Predictions of a model fitted to DFT for possibly hypothetical materials:

- Sc₇PS₇ (#62): ML-HSE estimated energy band gap 0.00 eV
- CaK₃HAs₂O₈ (#12): ML-HSE estimated energy band gap 5.96 eV
- ordered Si₀.₇₅Ge₀.₂₅TeSe₀.₇₅S₀.₂₅ (#63): ML-HSE estimated energy band gap 1.61 eV
- Mg₃Na₂H₈ (#64): ML-HSE estimated energy band gap 4.46 eV
- La₅H₄CuBr₂O₄ (#14): ML-HSE estimated energy band gap 2.05 eV
- CaCrP2O7 (Cmcm): ML-HSE estimated energy band gap 4.10 eV
- C₂₈H₃₂O₄S₂ (#2): ML-HSE estimated energy band gap 4.24 eV
- TcK₂O₃F₃ (#36): ML-HSE estimated energy band gap 4.37 eV
- Ir₂Ti₆Y₇GeO₂₄ (#1): ML-HSE estimated energy band gap 1.54 eV
- CuScSeTe (C2/m): ML-HSE estimated energy band gap 0.89 eV
- CaTm2Te4 (R-3m): ML-HSE06+D3 (remark: 4f levels left out) estimated energy band gap 1.64 eV
- Hf₂Mg₅N₆ (#21): ML-HSE estimated energy band gap 2.57 eV
- ordered Hf₀.₅Ti₀.₅CuNiO₄ (#156): ML-GW (G0W0@HSE06) estimated energy band gap 1.99 eV
- HfFe₂O₅ (#10): ML-HSE estimated energy band gap 3.41 eV
- cesium hexafluorotitanate(IV) (#164): ML-HSE estimated energy band gap 7.23 eV
- CsRbEu2Se2 (P4mm): ML-HSE estimated energy band gap 1.54 eV
- BaPdSe₂O₆ (#15): ML-DD-r²SCANH with spin-orbit coupling estimated energy band gap 4.62 eV
- Y₃TeS₃ (#11): ML-HSE estimated energy band gap 0.00 eV
- CuHPO₃·2H₂O (#14): ML-HSE estimated energy band gap 4.41 eV
- Y₁₅RhO₃₂ (#8): ML-HSE estimated energy band gap 2.60 eV
- CdErRbCl₆ (#149): ML-HSE (remark: 4f levels left out) estimated energy band gap 5.80 eV
- Cu2Zn3O4 (Pca21): ML-HSE estimated energy band gap 1.25 eV
- C₁₁H₁₂O₇S (#11): ML-HSE estimated energy band gap 4.50 eV
- Ga₂La₂Te (#166): ML-HSE estimated energy band gap 0.00 eV